# Values estimated by a neural network for materials that may not exist (not simulated directly)

V/GaN(0001) interface; ML-r2SCAN with HSE06 band edges (remark: this method failed a lab check); electron barrier: 0.45 eV
Ag on 6H-SiC(0001); ML-r2SCAN with HSE06 band edges (remark: this method failed a lab check); electron barrier: 1.28 eV
NiSb₂/InAlAs₂(110) interface; ML-r2SCAN with HSE06 band edges (remark: this method failed a lab check); electron barrier: 0.69 eV
YPd₃/diamond(111) interface; ML-r2SCAN with HSE06 band edges (remark: this method failed a lab check); electron barrier: 4.14 eV
ZrCr2 on 6H-SiC(000-1); ML-r2SCAN with HSE06 band edges (remark: this method failed a lab check); electron barrier: 1.46 eV
V on AlN(000-1); ML-r2SCAN with HSE06 band edges (remark: this method failed a lab check); electron barrier: 1.61 eV
TaGe2 on β-Ga2O3(100); ML-r2SCAN with HSE06 band edges (remark: this method failed a lab check); electron barrier: 0.68 eV
Be₄B/Ga₂AsP(001) interface; ML-r2SCAN with HSE06 band edges (remark: this method failed a lab check); electron barrier: 0.90 eV
NbIr₃/6H-SiC(0001) interface; ML-r2SCAN with HSE06 band edges (remark: this method failed a lab check); electron barrier: 1.68 eV
MoRh₃/diamond(100) interface; ML-r2SCAN with HSE06 band edges (remark: this method failed a lab check); electron barrier: 4.36 eV
Sc3RuC4 on In2AsP(001); ML-r2SCAN with HSE06 band edges (remark: this method failed a lab check); electron barrier: -0.27 eV
Ti₂Ga₃/ZnO(0001) interface; ML-r2SCAN with HSE06 band edges (remark: this method failed a lab check); electron barrier: -0.88 eV
Ag/3C-SiC(100) interface; ML-r2SCAN with HSE06 band edges (remark: this method failed a lab check); electron barrier: 0.50 eV
YZn12 on Ga2AsSb(001); ML-r2SCAN with HSE06 band edges (remark: this method failed a lab check); electron barrier: 0.02 eV
PtGe/Ge(100) interface; ML-r2SCAN with HSE06 band edges (remark: this method failed a lab check); electron barrier: 0.71 eV
YSn₃/ZnO(0001̄) interface; ML-r2SCAN with HSE06 band edges (remark: this method failed a lab check); electron barrier: 0.17 eV